Machine-learning estimates, not calculations

{"formula": "α-quartz SiO2", "case": "Ge_Si-Re_Si complex", "xc": "estimated HSE06", "binding energy for E_F pinned at the conduction band's bottom [eV]": 0.03}
{"formula": "wurtzite GaN", "sg": "P63mc", "case": "In on Ga's site next to interstitial O", "xc": "estimated HSE06", "binding energy, neutral complex from neutral partners [eV]": -0.09}
{"formula": "4H-SiC", "case": "complex of Ag on the C sublattice and one Cl atom in an interstitial position at nearest-neighbour separation", "xc": "ML-predicted HSE06", "binding energy for E_F pinned at mid-gap [eV]": 1.68}
{"formula": "wurtzite AlN", "case": "one Fe atom in an interstitial position adjacent to the La-on-Al substitution", "xc": "ML-predicted HSE06", "binding energy (positive if they attract) (between neutral defects) [eV]": 0.33}
{"formula": "monoclinic ZrO2", "sg": "P21/c", "case": "first-neighbour pair formed by a single F atom replacing O and As substituting for O", "xc": "ML-estimated HSE06", "binding energy (positive if they attract) (As_O(+1) + F_O(+1) → As_O–F_O(+2)) [eV]": 0.17}
{"formula": "HfZrO4", "sg": "Pc", "case": "Cu on Hf's site next to O on Zr's site, an ordered alloy", "xc": "ML-predicted HSE06", "energy lowering upon pairing, Cu_Hf(-3) + O_Zr(-1) → Cu_Hf–O_Zr(-4) [eV]": 0.41}
{"formula": "hexagonal La2O3", "sg": "P-3m1", "case": "Al occupying one La site immediately neighbouring substitutional Ga on the O site", "xc": "ML-HSE06", "pair binding energy (Al_La(0) + Ga_O(-2) → Al_La–Ga_O(-2)) [eV]": 1.25}
{"formula": "rock-salt MgO", "case": "C on O's site next to Cd on Mg's site", "xc": "ML-HSE06", "energy released by the reaction C_O(-1) + Cd_Mg(0) → C_O–Cd_Mg(-1) [eV]": 0.69}